ML-HSE06 hybrid DFT gives Br on O's site in Mg2Pt3O8 (P4332) (remark: further charges may be stable) a transition level above valence band (0/-1) of 2.62 eV.
ML-r²SCAN+rVV10 with HSE06 band edges predicts that a Pt(111) contact to ML SnSe2 (remark: this method failed a lab check) has an electron barrier of 0.11 eV.
ML-r²SCAN with HSE06 band edges gives Mg_Al in rhombohedral AgAlO2 (R-3m) (remark: further charges may be stable) a transition level above valence band (0/-1) of 0.23 eV.
ML-r2SCAN meta-GGA predicts that a-Al0.38Si0.35Ti0.27Ox (remark: a learned potential made the glass) has a formation energy of -3.03 eV/atom.
ML-r²SCAN+rVV10 gives tetragonal Ca4Pt2ThTe8 (I-4) a bulk modulus of 45.2 GPa.
ML-HSE06+SOC predicts that ZnTe/MgSe0.625Te0.375 on MgS0.25Te0.75(001) (remark: this method failed a lab check) has an electron barrier from the first layer into the second of -0.06 eV.
ML-r²SCAN with HSE06 band edges gives H_i in rhombohedral In3O3(PO4) (R3m) (in the growth regime where the defect forms most readily) (remark: further charges may be stable) a formation energy with Fermi level in mid gap of -0.24 eV.
ML-r2SCAN meta-GGA predicts that amorphous Co–W–B alloy (64 at.% Co, 27 at.% W and 9 at.% B) (remark: a learned potential made the glass) has a density of 12.58 g/cm³.
ML-HSE06 hybrid DFT gives a tetragonal AgCd2FeO4(101) slab (I-42m) (from the bulk band edges) an ionization energy of 6.19 eV.
ML-HSE06 hybrid DFT gives a-Al0.39Y0.31Si0.3Ox (remark: a learned potential made the glass) a predicted gap with tail states of 5.57 eV.
ML-r2SCAN meta-GGA gives Ge2W3O13 (P1) a bulk modulus of 67 GPa.
ML-r²SCAN with HSE06 band edges gives a BePd contact on AlAs(110) (remark: this method failed a lab check) an electron barrier of 0.87 eV.
ML-r²SCAN+U gives a triclinic FeHfReO7(100) slab (P-1) (from the bulk band edges) an ionization energy of 8.02 eV.
ML-r2SCAN meta-GGA predicts that orthorhombic LaTiBiPd9 (Fmm2) has a bulk modulus of 141 GPa.
ML-r²SCAN+rVV10 predicts that rhombohedral NaGdSe2 (R-3m) has a hole mass of 0.92 m_e.
ML-r²SCAN+rVV10 gives a BaSnO3(100)/MgRh2O4(100) junction (remark: this method failed a lab check) a work of separation of 2.24 J/m².